Surrogate-model predictions

Within ML-HSE06, interstitial Cr next to interstitial O in β-Si3N4 (space group P63/m) (remark: shallow levels aren't counted) is found to have an E(0/-) - E_VBM of 2.91 eV.
Cl on Ge's site next to interstitial Li in diamond-cubic Ge (space group Fd-3m) was studied in ML-estimated HSE06, where its complex binding energy (energy cost of separating the pair) for (Cl_Ge-Li_i)^0 from Cl_Ge^- + Li_i^+ equals 0.99 eV.
The B–Mn complex (B_Si–Mn_i) in 4H-carborundum (space group P63mc, No. 186) was studied in ML-estimated HSE06 (remark: shallow levels aren't counted), where its E(+/0) - E_VBM equals 1.67 eV.
Within surrogate HSE06, Ca on Ga's site next to Y on Ga's site in wurtzite GaN (space group P63mc) (remark: shallow levels aren't counted) is found to have an E(0/-) - E_VBM of 0.55 eV.
Within ML-estimated HSE06, Mg on Al's site next to interstitial C in wurtzite AlN (space group P63mc) is found to have a complex binding energy (energy cost of separating the pair) for (Mg_Al-C_i)^3- from Mg_Al^- + C_i^2- of -0.71 eV.
Be on Zr's site next to Si on Zr's site in monoclinic ZrO2 (space group P21/c) was studied in ML-predicted HSE06 (remark: shallow levels aren't counted), where its E(0/2-) - E_VBM equals 1.59 eV.
Within surrogate HSE06, the C–Mg complex (C_As–Mg_Ga) in CuAu-type GaInAs2 (an ordered alloy) is found to have a complex binding energy (energy cost of separating the pair) for (C_As-Mg_Ga)^- from C_As^- + Mg_Ga^- + h⁺ of 0.04 eV.
Within ML-HSE06, migration of the Ba interstitial in tetragonal strontium titanium trioxide (space group I4/mcm, No. 140) (charge state +2) is found to have a migration barrier of 1.56 eV.